# Learned estimates of DFT results for real and hypothetical materials

We ran ML-r2SCAN+rVV10 on glassy C19Si81 (2.428 g/cc) (remark: a learned potential made the glass) and found that its elastic modulus (E) is 141 GPa. We ran ML-r2SCAN+rVV10 on glassy Al36Te32P19Si13 (remark: a learned potential made the glass) and found that its elastic modulus (E) is 45.5 GPa. When glassy B68Si32 (2.350 g/cc) is calculated with ML-r2SCAN+rVV10 (remark: a learned potential made the glass), the elastic modulus (E) is 197 GPa. We ran ML-r2SCAN+rVV10 on glassy Y2O3-SiO2-Bi2O3 (molar ratio 42.6:52.9:4.4) (remark: a learned potential made the glass) and found that its elastic modulus (E) is 96 GPa.